Predictions of a model fitted to DFT.

MgSb2S4 (#38), temperature: 300 by ML-r²SCAN+rVV10 → directionally averaged lattice thermal conductivity κ_l at 300 K for a monoisotopic composition (Peierls–Boltzmann equation, r2SCAN) 2.2 W/(m K)